Surrogate-model predictions

At the surrogate HSE06 level, Hf incorporated on the Ga sublattice next to Li at an interstitial site in ZB gallium monoarsenide shows a pair binding energy for neutral defects (> 0 is attractive) of -0.01 eV.